Task: estimate the ML-r2SCAN+rVV10 result for Tl2PuTe3 [C2/m].
Answer: plasma frequency 1.09 eV

Task: estimate the ML-DFT-r2SCAN result for Hf4Zr4Bi4As3P [P6_3mc].
Answer: plasma frequency 2.28 eV

Task: estimate the ML-r2SCAN+rVV10 result for LaSb9As [P4/nmm].
Answer: plasma frequency 5.67 eV

Q: What does ML-DFT-r2SCAN give for Mg3NiRh2Zn3 [P-62m]?
A: The plasma frequency is 4.92 eV.

Q: What does ML-DFT-r2SCAN give for Pd7S8 [P-4]?
A: The plasma frequency is 0.89 eV.

Task: estimate the ML-DFT-r2SCAN result for Pt6VRu5 [Cmmm].
Answer: plasma frequency 4.77 eV

Task: estimate the ML-DFT-r2SCAN result for LaFe2In2B [P4/mmm].
Answer: plasma frequency 1.92 eV

Task: estimate the ML-DFT-r2SCAN result for Zr2Rh3Ir [P-3m1].
Answer: plasma frequency 3.41 eV

Q: What does ML-DFT-r2SCAN give for La4NiMg3 [P4/mmm]?
A: The plasma frequency is 3.10 eV.

Q: What does ML-DFT-r2SCAN give for Mn8Pt2Au [Immm]?
A: The plasma frequency is 2.90 eV.

Q: What does ML-DFT-r2SCAN give for SrBaCuAl3 [Fmmm]?
A: The plasma frequency is 3.21 eV.

Task: estimate the ML-DFT-r2SCAN result for GaCu2Te2 [I4/mmm].
Answer: plasma frequency 4.45 eV

Task: estimate the ML-r2SCAN+rVV10 result for CuIr2O5 [Pc].
Answer: plasma frequency 1.38 eV

Q: What does ML-DFT-r2SCAN give for Al4Re4Ge3Pt [P4/mcc]?
A: The plasma frequency is 3.12 eV.

Task: estimate the ML-DFT-r2SCAN result for Pd2Rh8In [C2/m].
Answer: plasma frequency 3.70 eV

Task: estimate the ML-DFT-r2SCAN result for Sr8Au2Sn [C2/m].
Answer: plasma frequency 1.81 eV

Q: What does ML-r2SCAN, from the Fermi surface give for Zr4Ir3 [R-3m]?
A: The mean plasma frequency is 4.03 eV.

Q: What does ML-DFT-r2SCAN give for LaScAu4Zn2 [R-3m]?
A: The plasma frequency is 4.78 eV.

Task: estimate the ML-DFT-r2SCAN result for Hf3MgCo6Pd3 [P6_3mc].
Answer: plasma frequency 2.21 eV

Q: What does ML-r2SCAN+rVV10 give for Ra3Ca2Sb4 [C2/m]?
A: The plasma frequency is 0.53 eV.

Task: estimate the ML-DFT-r2SCAN result for Sc8Fe7CoIr2Rh [Cm].
Answer: plasma frequency 2.34 eV

Q: What does ML-DFT-r2SCAN give for Ca6Y3GaSb16Au6 [P4mm]?
A: The plasma frequency is 4.51 eV.

Q: What does ML-DFT-r2SCAN give for Mg8NiP2Pd [Immm]?
A: The plasma frequency is 3.56 eV.

Task: estimate the ML-DFT-r2SCAN result for CaZn4Ag2SnN3 [P-4m2].
Answer: plasma frequency 3.80 eV